Approximate values: calculated results with some random noise added.

As for C on O's site next to Mg on Hf's site in HfO2 (Pca21) (remark: C_O–Mg_Hf(-2) has rearranged away from the named sites; the host may rearrange around C_O–Mg_Hf(-2)), the double acceptor level (-1/-2) above Ev with approximate HSE06 hybrid DFT comes out at 3.72 eV.
Estimated lowest energy found at a separation of 4.6 Å relative to the nearest-neighbor pair (charge state 0) for Ga_{Si}–P_{Ge} in zinc blende Si0.5Ge0.5 (ordered alloy structure) (approximate r2SCAN meta-GGA): 0.7 eV.
The shift in band alignment of Al0.25Ga0.75As with respect to GaAs that approximate r2SCAN meta-GGA assigns to a substitutional B impurity (Al or Ga site) at the Al0.25Ga0.75As/GaAs(001) interface (1.56×10¹⁴/cm²) is -0.02 eV.
In approximate r2SCAN+rVV10, the unrelaxed work of separation W_sep associated with the graphite/monolayer ZrSe3 contact is 0.56 J/m2.
The approximate HSE06 hybrid DFT pairing energy for neutral pair from neutral constituents (isolated defects minus complex) for a vacancy of Ti next to interstitial H in rutile TiO2 (P42/mnm) (remark: sensitive to the host's soft mode; the host may rearrange around v_Ti–H_i(0); the host may rearrange around v_Ti(0)) is about 2.7 eV.
Here the VBM of the film relative to the substrate for palmierite-type Ba3V2O8(01-12) with a tetragonal CuAlSe2(110) overlayer is given by approximate r2SCAN+rVV10 with HSE06 band edges as about 2.92 eV.
Q: What is the approximate r2SCAN meta-GGA shift in the band lineup of Ge with respect to Si for an interfacial Sn_Ge or Sn_Si defect in the Ge/Si(111) heterostructure (1.95×10¹⁴/cm²)? A: about 0.0 eV.
The short answer is that the approximate r2SCAN meta-GGA metastable acceptor ionization energy (0/-1) for N_{O}–Vac_{Zn} in InGaZnO4 (P2/m, ordered alloy structure) (remark: the host may rearrange around N_O–v_Zn(0); N_O–v_Zn can rearrange into a lower defect) is 1.7 eV.
The approximate r2SCAN+rVV10 with HSE06 band edges result for the CBM of the top layer relative to the bottom layer of BiOCl on PtTe2 (remark: unreliable, as it has next to no gap) is -0.46 eV.
